Formula, Space group, Case, Functional, Remark, Result
AgIn4SnSe8 (001) surface, P-42m, -, ML-r²SCAN+rVV10, -, surface energy 0.26 J m-2
TmY15O24, C2, -, ML-r²SCAN, -, hole effective mass mp* 5.6 m_0
amorphous Al0.52Si0.48O1.08N0.44, -, -, ML-r²SCAN with HSE06's shift, a learned potential made the glass; this method failed a lab check, predicted optical band gap (Tauc) 5.37 eV
scandium–zinc selenide (110) interface, -, -, ML-r²SCAN, -, interface energy -2.66 J m-2
Cd3Te2S, Cc, "point defect V(S), growth conditions giving the lowest defect formation energy", ML-r²SCAN+rVV10 with HSE06 band edges, further charges may be stable, formation energy with the Fermi level at midgap 1.30 eV
Sr2GeO4, Pbca, (010) surface, ML-r²SCAN, -, surface energy 0.83 J m-2
amorphous (HfO2)0.436(Al2O3)0.199(SnO2)0.282(In2O3)0.083, -, -, ML-r²SCAN+rVV10, a learned potential made the glass, energy of formation ΔEf -2.87 eV atom⁻¹
CaCS3, Cc, (11-1) surface, ML-r²SCAN, -, surface energy 0.24 J m-2
Sc2VAs, R-3m, -, ML-r²SCAN+rVV10, -, modulus of elasticity in shear 43.6 GPa
YTi2N3, P-3m1, -, ML-r²SCAN, -, bulk resistivity at room temperature 37.1 micro-ohm cm
Hg0.5625Zn0.4375S/AlAs0.875Sb0.125 heterojunction grown on GaAs(001), -, -, ML-HSE06 + spin-orbit coupling, this method failed a lab check, valence-band edge of the first layer above that of the second layer -0.79 eV
Ta4Mo3Cr (113) surface, P4/mmm, -, ML-r²SCAN, -, surface energy 3.07 J m-2
film of silicon(110) on barium fluoride (111), -, -, ML-r²SCAN+rVV10 with HSE06 band edges, -, valence-band edge of the film above that of the substrate 5.76 eV
Hf2CSe MAX phase, -, -, ML-r²SCAN, -, predicted band gap Eg 0.00 eV
"amorphous TiO2–PbO–Bi2O3 (85.4 mol% TiO2, 10.4 mol% PbO, 4.2 mol% Bi2O3)", -, -, ML-r²SCAN+rVV10, a learned potential made the glass, energy of formation ΔEf -3.05 eV atom⁻¹
PrNiIn, P-62m, "paired Ni-on-In and In-on-Ni antisites, charge: 0", ML-r²SCAN, -, energy cost of swapping two nearby atoms 1.23 eV
BaSr2GaO, P4/mmm, -, ML-r²SCAN+rVV10, -, heat of formation -1.37 eV atom⁻¹
C6H9AgF2N3S, P-1, -, ML-HSE, -, predicted band gap Eg 4.37 eV
amorphous Ni56B21P23 (at.%), -, -, ML-r²SCAN, a learned potential made the glass; the modulus is about 15% above a fully relaxed glass's, E-modulus 140 GPa
a-Sc0.5Ti0.5O1.29N0.14/InGaAs2, -, -, ML-r²SCAN with hybrid band edges, a learned potential made the glass; this method failed a lab check, conduction-band offset ΔEc (insulator minus the semiconductor) 1.77 eV
InGa6HgPSe8 (230) surface, Pmn21, from the bulk band edges, ML-r²SCAN, -, ionization energy 5.57 eV
amorphous Ga10Si15As14Te48Se13 (at.%), -, -, ML-HSE, a learned potential made the glass, predicted E_gap (excl. tail states) 1.66 eV
RbLa3Hf4Sb2Te2O24, P-3, -, ML-HSE, -, predicted band gap Eg 4.99 eV
HgCr2V2S8, Imm2, -, ML-r²SCAN, -, predicted band gap Eg 0.06 eV
Cu4Tc10Ni3Ge6 (111) surface, P-1, -, ML-r²SCAN, -, work function 4.64 eV
niobium arsenide (101) contact on gadolinium orthogallate (100), -, -, ML-r²SCAN+rVV10 with HSE06 band edges, this method failed a lab check; 4f levels left out, electron barrier height 1.88 eV
calcium stannate/sodium antimonate heterojunction grown on GdScO3(001), -, -, an ML model of a dielectric-dependent hybrid + spin-orbit coupling, this method failed a lab check, conduction-band edge of the second layer above that of the first layer -1.87 eV
amorphous Hf8Sb56Te25Se11 (at.%), -, -, ML-r²SCAN+rVV10, a learned potential made the glass, energy of formation ΔEf -0.11 eV atom⁻¹
Pb16Ti15TcO48, I4mm, -, ML-HSE, -, predicted band gap Eg 2.48 eV
SrZr0.25Sn0.75O3/K0.5Ag0.5TaO3 on PrScO3(001), -, -, an ML model of a dielectric-dependent hybrid + spin-orbit coupling, this method failed a lab check, valence-band edge of the first layer above that of the second layer -0.75 eV
TmAl (310) surface, Pm-3m, -, ML-r²SCAN, -, work function 3.44 eV
Sc3ZrFe8, Pmmm, "neutral point defect V(Fe), Fe-rich", ML-r²SCAN, -, formation energy 2.15 eV